Predictions of a model fitted to DFT for materials that may not exist (not first-principles results).

With ML-r2SCAN meta-GGA, we obtain for La2Si2O5S2 (I4/mmm) a r2SCAN electronic dielectric constant of 4.04.

With ML-HSE06 hybrid DFT, we obtain for calcium gallate (CaGa2O4) (Fd-3m) an electronic part of the relative permittivity (ε_el) of 3.47.

With ML-HSE06 hybrid DFT, we obtain for LaDyAl2O6 (Pmn21) an electronic part of the relative permittivity (ε_el) of 3.93.

Calculations on K5Al3F14 (P4/mnc) with ML-HSE06 hybrid DFT yield an electronic part of the relative permittivity (ε_el) of 1.91.

Calculations on MgBaTe2 (R3m) with ML-r2SCAN meta-GGA yield a r2SCAN electronic dielectric constant of 5.44.

Calculations on Hg2AsBr (Pmma) with ML-HSE06 hybrid DFT yield an electronic part of the relative permittivity (ε_el) of 7.43.

With ML-HSE06 hybrid DFT, we obtain for CaPuMgPb4Br12 (P-4) an electronic part of the relative permittivity (ε_el) of 4.38.

Calculations on YAg5Se4 (Immm) with ML-r2SCAN meta-GGA yield a r2SCAN electronic dielectric constant of 10.1.

With ML-r2SCAN meta-GGA, we obtain for CuPdP2O7 (C2/c) an electronic part of the relative permittivity (ε_el) of 3.74.

With ML-r2SCAN meta-GGA, we obtain for CuP2H8CN2O5 (C2/m) a r2SCAN electronic dielectric constant of 2.77.

Calculations on Ti2Si3O10 (Cmm2) with ML-HSE06 hybrid DFT yield an electronic part of the relative permittivity (ε_el) of 3.91.

With ML-r2SCAN meta-GGA, we obtain for BGO (bismuth germanate) an electronic part of the relative permittivity (ε_el) of 4.19.